CuInSi2Se6 (No. 148) was studied in ML-HSE06 with spin-orbit coupling, where its estimated bandgap energy equals 1.68 eV. Nb4FeNi3 (I4/mmm) was studied in ML-r2SCAN, where its elastic shear modulus equals 47.7 GPa. Within ML-HSE06, LaI2Cl (No. 4) is found to have an estimated bandgap energy of 3.79 eV. Within ML-r2SCAN+rVV10 with HSE06 band edges, Te on Mg's site in Mg3HgTe4 (I-42m) (remark: further charges may be stable) is found to have a transition level ε(+/0) measured from the VBM of 0.73 eV. K5Y4Zr4O16F (No. 82) was studied in ML-r2SCAN, where its static dielectric constant ε_0 equals 19.6. Within ML-r2SCAN, Zn2BeTe2S (No. 36) is found to have an electronic contribution to the dielectric constant from r2SCAN of 6.79. Within ML-r2SCAN, Yb3Tl3V2Pt5Rh (No. 123) is found to have an ω_p of 2.19 eV. the tetragonal Mg2NF(001)/trigonal SiO2(10-10) interface was studied in ML-r2SCAN+rVV10 (remark: this method failed a lab check), where its work of separation W_sep equals 2.61 J m-2. Within ML-r2SCAN, CdGa2SiP4 (No. 121) is found to have a bulk elastic modulus of 86 GPa. Within ML-r2SCAN, the N-terminated diamond(001)/LaPt5 interface is found to have an areal energy density of the interface of 3.56 J m-2. Within ML-r2SCAN, Ho(SO3)F (No. 14) is found to have an effective mass of electrons of 2.12 m_e. Within an ML model of a learned potential, amorphous Si55Mg39Al6 oxide is found to have a dens. of 2.53 g/cc.